Surrogate-model predictions

crystal; theory; remark; interfacial work of separation [J m⁻²]
ZnSe(110) (F-43m) covered by Ir2P(111) (Fm-3m); ML-r²SCAN+rVV10; this method failed a lab check: work of separation; 1.28
Fm-3m Ir(110) on I-43d Cu15Si4(110); ML-r²SCAN+rVV10; -; 4.78
ScAl3(100) (Pm-3m) covered by V2AlC(0001) (P6_3/mmc); ML-r²SCAN+rVV10; -; 4.25
LaPd3(111) (Pm-3m) covered by Mo2GaC(0001) (P6_3/mmc); ML-r²SCAN+rVV10; -; 3.68
Be(0001) (P6_3/mmc) covered by Ta(110) (Im-3m); ML-r²SCAN+rVV10; -; 4.3
HfO2(10-1) (P2_1/c) covered by Na2HgO2(001) (I4/mmm); ML-r²SCAN+rVV10; -; 1.02
Ba3MgNb2O9(0001) (P-3m1) covered by CaPdF6(01-12) (R-3); ML-r²SCAN+rVV10; -; 0.89
I4/mmm Y2BiO2(101) on R-3m CdCl2(0001); ML-r²SCAN+rVV10; this method failed a lab check: work of separation; 0.48
Zr3Al3C5(0001) (P6_3/mmc) covered by MgB2(10-11) (P6/mmm); ML-r²SCAN+rVV10; -; 2.24
CdUO4(010) (Cmmm) covered by TmAu(110) (Pm-3m); ML-r²SCAN+rVV10; this method failed a lab check: work of separation; 2.43
YAg(111) (Pm-3m) covered by Pd4S(110) (P-42_1c); ML-r²SCAN+rVV10; -; 4.33
W(100) (Im-3m) covered by Cr(100) (Im-3m); ML-r²SCAN+rVV10; -; 4.21
BaNb4O6(100) (P4/mmm) covered by TiSi2(001) (Fddd); ML-r²SCAN+rVV10; -; 3.18
TiO(20-1) (C2/m) covered by NbN(10-11) (P-6m2); ML-r²SCAN+rVV10; -; 2.75
CoSi(111) (P2_13) covered by MoP(0001) (P-6m2); ML-r²SCAN+rVV10; -; 4.76
Fm-3m Ac(110) on Fd-3m ZnAl2S4(110); ML-r²SCAN+rVV10; this method failed a lab check: work of separation; 1.76